# Learned estimates of DFT results for real and hypothetical materials (not simulated directly)

With ML-r2SCAN+rVV10, we obtain for a-Si0.82C0.18 (mass density 2.224 g cm⁻³) (remark: a learned potential made the glass) a Young's modulus (Y) of 120 GPa.
Calculations on PbB2O4 (P21/c) with ML-r2SCAN meta-GGA yield a formation energy per atom of -2.27 eV atom⁻¹.
With ML-r2SCAN+rVV10, we obtain for a-Zn0.38Sn0.35In0.17Si0.1O1.535 (remark: a learned potential made the glass) a ρ of 5.94 g/cm^3.
Calculations on Co(0001) on a KTaO3(110) substrate with ML-r2SCAN+rVV10 (remark: this method failed a lab check) yield an interfacial cleavage energy of 1.15 J m-2.
With ML-r2SCAN meta-GGA, we obtain for SrMg4CoSi2Ir3 (R3m) a predicted VBM–CBM gap of 0.00 eV.
Calculations on amorphous Al2Ti2O7/AlGaAs2 with ML-r2SCAN with hybrid band edges (remark: a learned potential made the glass; this method failed a lab check) yield a conduction-band edge of the insulator above that of the semiconductor of 0.29 eV.
With ML-r2SCAN meta-GGA, we obtain for amorphous Ti57Si40Ta3 oxynitride with 30% N (remark: a learned potential made the glass) a predicted band gap including tail states of 2.00 eV.
Calculations on Ho on Zn's site in MgZn2O3 (Imm2) (in the growth that favours it most) with ML-r2SCAN with HSE06 band edges (remark: further charges may be stable) yield an E_form (EF at midgap) of 0.18 eV.